Estimates from a network trained on simulations for materials that may not exist:

CaGa2O4 (calcium gallate) [R-3]
functional: ML-r²SCAN
isotope-pure κph at room temperature, averaged over directions (BTE, r2SCAN): 3.7 W m-1 K-1

Pd (111) on top of Zr-ended CaZrO3 (010) (orthorhombic perovskite type)
functional: ML-r²SCAN+rVV10 with HSE06 band edges
n-SBH: 2.94 eV

glassy Ge0.05Si0.23As0.25Se0.47
functional: ML-r²SCAN
remark: a learned potential made the glass
εs: 8.4

Sr3Te2O9 [C2/c], Fr on Sr's site, in the growth that favours it most
functional: ML-r²SCAN with HSE06 band edges
remark: further charges may be stable
formation energy with the Fermi level at midgap: 1.41 eV

In4LaRbI8 [P1]
functional: ML-r²SCAN+rVV10
ΔEf: -1.00 eV atom⁻¹

P6/mmm ZrB2 (11-20) on Pnma GeSe (100)
functional: ML-r²SCAN+rVV10 with HSE06 band edges
remark: this method failed a lab check
n-SBH: 0.51 eV

SnZn2SiN4 [Pna21]
functional: ML-HSE
predicted Eg: 2.74 eV

SnMg2S2I2 [P-3m1]
functional: ML-r²SCAN+rVV10
predicted Eg: 1.41 eV

interface between Ca2N and 4H-SiC (000-1)
functional: ML-r²SCAN
interfacial energy per unit area (γ_int): 1.05 J m-2

FeMnAgO4 [P2/c]
functional: ML-r²SCAN+U+rVV10, with HSE06's ε∞
static dielectric constant κ: 13.3

FeI3 (iron(III) iodide) [P321]
functional: ML-r²SCAN
remark: without LO-TO splitting
highest phonon wavenumber at q = 0 (without LO–TO splitting): 213 1/cm

amorphous Se oxynitride with 5% N
functional: ML-HSE
remark: a learned potential made the glass
predicted gap with tail states: 3.86 eV

glassy aluminum zirconium indium silicon oxynitride (Zr/(Al+Zr+In+Si) = 0.26, In/(Al+Zr+In+Si) = 0.22, Si/(Al+Zr+In+Si) = 0.09, N/(N+O) = 0.23)
functional: ML-r²SCAN+rVV10
remark: a learned potential made the glass
Young's modulus E: 135 GPa

HfO2 with a crystalline MoOsC2 overlayer
functional: ML-r²SCAN
remark: a learned potential made the glass
rigid work of separation: 1.64 J m-2

Ga7ScN8 [Cm], Mg dopant on a Sc site (MgSc)
functional: ML-r²SCAN with HSE06 band edges
remark: further charges may be stable
(0/-) charge transition level above the VBM: 0.62 eV

BaLi4As2 [R-3m]
functional: ML-r²SCAN
valence-band hole effective mass: 0.60 m_e

Ga4Mg5Ag2P8 [C2/m]
functional: ML-HSE
predicted Eg: 0.83 eV

Al2W4BaB4 [I-42m]
functional: ML-r²SCAN
predicted Eg: 0.00 eV

NaCuMnSe2 [P3m1]
functional: ML-r²SCANh
predicted Eg: 1.86 eV

film of Ibam SiS2 (010) on Pna21 ZnGeN2 (010)
functional: ML-r²SCAN+rVV10
remark: this method failed a lab check
work of separation: 0.32 J m-2

Al6Ga4Pb3GeO20 [C2/m]
functional: ML-r²SCAN
K0: 116 GPa

Ti2CaBaO6 [I4mm]
functional: ML-HSE
high-frequency dielectric constant: 4.87

Im-3m V(100) on Pc Ag2ZnSiS4(010)
functional: ML-r²SCAN+rVV10 with HSE06 band edges
remark: this method failed a lab check
n-SBH: 1.07 eV

Cu host with N solute at T = 600 K
functional: ML-r²SCAN
free energy change per solute atom on segregation from the bulk to grain boundaries: -0.61 eV